Machine-learning estimates for real and hypothetical materials:

Formula	Symmetry	Method	Volume [Å³ per atom]
Co16Cr6Si7	Fm-3m, cubic	ML-r2SCAN	11.2
Cl4Cu2FrRb	I222, orthorhombic	ML-r2SCAN+rVV10	30.5